Estimates for ideal, clean interfaces

- cubic LaRu2 (111) deposited on monoclinic NbTe2 (20-1): ML-predicted r²SCAN+rVV10 separation work 1.78 J/m2
- tetragonal SnO2 (100) deposited on tetragonal CdAs2 (100): ML-predicted r²SCAN+rVV10 separation work 0.81 J/m2